These calculated values have been blurred a little, so none is exact

[approximate HSE06] Si2N2O [Cmc21], F atom occupying an O site paired with a V_N vacancy (remark: F_O–v_N can rearrange into a lower defect; at or just beyond a band edge in HSE06): -2/-3 charge-state transition energy above the VBM = 6.93 eV
[approximate r2SCAN] InGaZnO4 [P2/m], Sn_int(+4), ordered crystalline (remark: In r2SCAN a form with the displaced host atom further from the guest, or the host further rearranged, lies up to 0.9 eV below the lowest compact form): migration energy (along [0 1 0]) = 1.43 eV
[approximate HSE06] bixbyite Sc2O3, F on O's site next to F on O's site: depth of the -1/-2 level below the CBM = 0.1 eV
[approximate HSE06] cubic Y2O3, one Ge atom in place of a host Y atom paired with interstitial H at nearest-neighbour distance: +2/0 level relative to the VBM = 3.5 eV
[approximate HSE06] θ-Al2O3, interstitial hydrogen beside nitrogen substituting for oxygen: transition level above valence band (+2/0) = 0.66 eV
[approximate HSE06] wurtzite AlN [P63mc], complex of Mg substituting for Al and S on the N sublattice at nearest-neighbour separation: binding energy with pair and constituents neutral = 5.59 eV
[approximate HSE06] β-Ga2O3, C_O-Mg_Ga pair: binding energy (positive if they attract) (between neutral defects) = 1.39 eV
[approximate HSE06] bixbyite In2O3, substitutional Zn on the In sublattice beside a Mo atom occupying an In site: pair binding energy at total charge +2 = 1.35 eV